Predictions of a model fitted to DFT for known or invented materials

With ML-r²SCAN+rVV10, we obtain for bilayer InSeTe3 (remark: this method failed a lab check) a separation work of 0.333 J m-2.